Neural-network predictions for known or invented materials.

Formula, Space group, Functional, Result
MnRhAl3, P-6m2, ML-DFT-r2SCAN, maximum sphere-projected spin moment 3.18 μB
Rb2Mn(IO3)6, R-3, ML-DFT-r2SCAN, upper limit of the phonon spectrum 827 1/cm
LuY4Al8, I4/mmm, ML-DFT-r2SCAN, ρ × λ (worst axis) 24.3 ×10⁻¹⁶ Ω m²
Ag3V3O8, C2/m, ML-r²SCAN+U shifted to the HSE06 gap, estimated absorption edge offset above Eg 0.106 eV